Machine-learning estimates for real and hypothetical materials (not first-principles results):

Calculations on Rh2PdAl (Fm-3m) with ML-r²SCAN yield a shear modulus of 68 GPa. Calculations on praseodymium dissolved at low concentration in Pd (Fm-3m) with ML-r²SCAN yield a heat of solution from its element of -2.65 eV. Calculations on Cs2SrU3Se8 (R3m) with ML-r2SCAN+rVV10 yield a hole mass of 5.4 m_e. Calculations on amorphous Y91Fe5Sr4 oxynitride with 17% N with ML-r²SCAN (remark: a learned potential made the glass) yield a static dielectric constant of 19.2. With ML-r2SCAN+D3, we obtain for arsenic-tellurium-selenium glass (11 at.% As, 75 at.% Te and 14 at.% Se) (remark: a learned potential made the glass) a formation energy of 0.11 eV/atom. Calculations on BiBO3 (P-1) with ML-r²SCAN yield an electron effective mass of 1.08 m_e. Calculations on Ca2O (P-3m1) with ML-r²SCAN yield a mean linear thermal expansion at 300 K of 15.8 ppm/K. With ML-r2SCAN+rVV10, we obtain for CdSiAsP (Cc) (at 300 kelvin) an isotopically pure lattice thermal conductivity of 9.9 W/(m K).